Surrogate-model predictions

When the orthorhombic FeAl<sub>6</sub>(001)/zircon-type CaCrO<sub>4</sub>(100) interface is calculated with ML-estimated r2SCAN+rVV10 (remark: this method failed a lab check: work of separation), the work of separation is 2.24 J m-2.
When the fcc Cu(100)/orthorhombic Cr<sub>3</sub>C<sub>2</sub>(001) interface is calculated with ML-estimated r2SCAN+rVV10, the work of separation is 3.79 J m-2.
When the AlNbO4(001) (C2/m)/BaSnF6(11-20) (R-3) interface is calculated with ML-estimated r2SCAN+rVV10, the work of separation is 0.67 J m-2.
We ran ML-estimated r2SCAN+rVV10 on the face-centered cubic Pd(100)/face-centered cubic Au(100) interface and found that its work of separation is 3.23 J m-2.